These calculated values have been blurred a little, so none is exact

Task: estimate the approximate HSE06 result for La on Hf's site next to Sc on Hf's site in o-HfO2 in Pca21 (remark: the host may rearrange around La_Hf–Sc_Hf(0)).
Answer: fixed-charge binding energy (q = 0) 1.39 eV